Approximate values from a learned model for known or invented materials:

Formula; Symmetry; Functional; Hole mass [m₀]
boron arsenate; P3121, #152; ML-DFT-r2SCAN; 6
K2Zn2Mn2O7; P-31m; ML-DFT-r2SCAN; 4
GdY2Np3O15; C2/c; ML-DFT-r2SCAN; 3
Mg6Ge3Te8Se4; I222; ML-r²SCAN+rVV10; 1.0
Rb4Ag2BiSb; Amm2, #38; ML-r²SCAN+rVV10; 2.9
Cu2ZrSe2S; C2/m, #12; ML-DFT-r2SCAN; 0.7
CsLuW2O8; P-3m1; ML-DFT-r2SCAN; 5
Hf2TeO6; P-31m, #162; ML-r²SCAN+rVV10; 0.8